Machine-learning estimates, not calculations

1. hexagonal gallium nitride, vanadium interstitial next to a H interstitial: surrogate HSE binding energy (positive if they attract) (H_i(+1) + vanadium_i(+3) → H_i–vanadium_i(+4)) -1.05 eV